ML estimates for possibly hypothetical materials (not calculations).

crystal, symmetry, functional, result
VMnGa, I4mm, ML-DFT (r2SCAN), elastic stiffness C11 175 GPa
Ca2PrSiN, P4/mmm, ML-DFT (r2SCAN), elastic stiffness C66 61 GPa
lithium monoarsenide (LiAs), P21/c, ML-DFT (r2SCAN), bulk modulus under hydrostatic loading 35 GPa
Ag2In5, I4/mmm, ML-DFT (r2SCAN), interband part of Im ε(ω) at a photon energy of 0.5 eV 137